Nb₃Pt₀.₉₈P₀.₀₂ / ML-estimated modulus of compression / 250 GPa
CeI₃B / ML-estimated modulus of compression / 18 GPa